Surrogate-model predictions

formula	method	remark	result
rock-salt TbAs (100)/SiC (100) [F4̄3m]	estimated r2SCAN+rVV10	this method failed a lab check: work of separation	work per unit area to separate the interface into two free surfaces 2.71 J/m^2
orthorhombic Ta₅B₆ (010)/tetragonal Co₂B (101)	estimated r2SCAN+rVV10	-	work per unit area to separate the interface into two free surfaces 5.43 J/m^2
P63/mmc WB2(0001) on Fd-3m LuIr2(110)	estimated r2SCAN+rVV10	-	work per unit area to separate the interface into two free surfaces 5.41 J/m^2
tetragonal YB₄ (100)/tetragonal WSi₂ (110)	estimated r2SCAN+rVV10	-	work per unit area to separate the interface into two free surfaces 2.83 J/m^2
orthorhombic CaAg (010)/rhombohedral Bi (0001)	estimated r2SCAN+rVV10	-	work per unit area to separate the interface into two free surfaces 1.08 J/m^2
hexagonal CdSe (101̄0)/tetragonal Bi₂O₂Se (101)	estimated r2SCAN+rVV10	-	work per unit area to separate the interface into two free surfaces 0.46 J/m^2
R-3c LaAlO3(01-12) on Pm-3m Sr3BiN(100)	estimated r2SCAN+rVV10	-	work per unit area to separate the interface into two free surfaces 2.06 J/m^2
cubic LaNi₂ (110)/orthorhombic Ca₂Ga₂O₅ (010)	estimated r2SCAN+rVV10	this method failed a lab check: work of separation	work per unit area to separate the interface into two free surfaces 2.11 J/m^2
Ti-terminated Ti₅Si₃ (101̄1)–W (110) interface	estimated r2SCAN+rVV10	this method has passed no lab check, and failed one on pairs that react	reversible work per unit area to separate the interface into two free surfaces 4.18 J/m^2
C15 ScNi₂ (111)/cubic Ir (111)	estimated r2SCAN+rVV10	-	work per unit area to separate the interface into two free surfaces 5.18 J/m^2
tetragonal Ta₂Ni (110)/wurtzite CuI (101̄0)	estimated r2SCAN+rVV10	this method failed a lab check: work of separation	work per unit area to separate the interface into two free surfaces 2.59 J/m^2
B2 TiTc (100)/tetragonal V₃B₂ (110)	estimated r2SCAN+rVV10	-	work per unit area to separate the interface into two free surfaces 6.58 J/m^2
Fd-3m MgAl2O4(110) on Pnma NdRhO3(001)	estimated r2SCAN+rVV10	-	work per unit area to separate the interface into two free surfaces 2.6 J/m^2
C15 YRh₂ (100)/L12 ScRh₃ (100)	estimated r2SCAN+rVV10	-	work per unit area to separate the interface into two free surfaces 4.13 J/m^2
P42/mbc SeO2(100) on P3121 Se(10-10)	estimated r2SCAN+rVV10	-	work per unit area to separate the interface into two free surfaces 0.23 J/m^2
rutile-type TiO₂ (101)–Ni (001) interface	estimated r2SCAN+rVV10	this method failed a lab check: a work of adhesion's change between two substrates	reversible work per unit area to separate the interface into two free surfaces 1.72 J/m^2
Cmcm CaAg(010) on P42/mnm MoO2(001)	estimated r2SCAN+rVV10	-	work per unit area to separate the interface into two free surfaces 2 J/m^2
bcc Li (100)/wolframite InNbO₄ (010)	estimated r2SCAN+rVV10	this method failed a lab check: work of separation	work per unit area to separate the interface into two free surfaces 2.39 J/m^2
4H-type SiC (101̄0)–Ce (111) interface	estimated r2SCAN+rVV10	this method failed its lab check	reversible work per unit area to separate the interface into two free surfaces 3.58 J/m^2
P6/mmm NbB2(0001) on R-3c Al2O3(0001)	estimated r2SCAN+rVV10	this method failed a lab check: work of separation	work per unit area to separate the interface into two free surfaces 1.71 J/m^2
tetragonal Pt₃Ge (112)/cubic TiRu (100)	estimated r2SCAN+rVV10	-	work per unit area to separate the interface into two free surfaces 5.36 J/m^2
orthorhombic Ir₃Si₄ (100)/tetragonal ZnSnP₂ (100)	estimated r2SCAN+rVV10	this method failed a lab check: work of separation	work per unit area to separate the interface into two free surfaces 1.86 J/m^2
delafossite PtCoO₂ (0001)/trigonal MgCl₂ (0001)	estimated r2SCAN+rVV10	this method failed a lab check: work of separation	work per unit area to separate the interface into two free surfaces 0.51 J/m^2
cubic Mo₃Si (100)/orthorhombic Ca₂SiO₄ (100)	estimated r2SCAN+rVV10	this method failed a lab check: work of separation	work per unit area to separate the interface into two free surfaces 1.47 J/m^2